1. Sr5(AsO4)3F in P63/m, (0001) surface, from the bulk band edges: ML-HSE06 ionization energy 7.02 eV
2. (120)-oriented Ba4MgF10 surface in I4/m, No. 87, from the bulk band edges: ML-r2SCAN ionization energy 7.33 eV
3. KSrCaYTe4 in R3m, (10-17) surface, from the bulk band edges: ML-HSE06 ionization energy 4.65 eV
4. (001)-oriented V2GeTe4 surface in P21/c, No. 14, from the bulk band edges: ML-HSE06 ionization energy 4.98 eV
5. SrZn15S16 in Pm, (101) surface, from the bulk band edges: ML-r2SCAN ionization energy 6.04 eV
6. (112)-oriented InNbO4 surface in I41/a, No. 88, from the bulk band edges: ML-HSE06 ionization energy 8.59 eV
7. (100)-oriented C4H5AgN2 surface in P21/c, No. 14, from the bulk band edges: ML-HSE06 ionization energy 5.90 eV
8. (31-1)-oriented ordered Rb4.5Na0.5CuO3 surface in C2/m, No. 12, from the bulk band edges: ML-r2SCAN ionization energy 1.85 eV
9. (110)-oriented CaLa2ZrSe6 surface in Pnnm, No. 58, from the bulk band edges: ML-HSE06 ionization energy 5.42 eV
10. La2NiGeO6 in C2/m, (101) surface, from the bulk band edges: ML-r2SCAN+U ionization energy 5.77 eV
11. (20-1)-oriented Au4SnS8 surface in C2/m, No. 12, from the bulk band edges: ML-HSE06 ionization energy 6.31 eV
12. (011)-oriented Bi2Se2O5(SeO3)2 surface in P21/c, No. 14, from the bulk band edges: ML-HSE06 ionization energy 7.05 eV
13. CuCrO4 in Cmcm, (011) surface, from the bulk band edges: ML-r2SCAN ionization energy 7.61 eV
14. (110)-oriented InAl11Sb12 surface in Pmn21, No. 31, from the bulk band edges: ML-r2SCAN+rVV10 ionization energy 4.94 eV
15. (40-1)-oriented Ca2InPN4 surface in P21, No. 4, from the bulk band edges: ML-r2SCAN ionization energy 3.49 eV
16. (112)-oriented RaTiN2 surface in P4/nmm, No. 129, from the bulk band edges: ML-HSE06 ionization energy 3.28 eV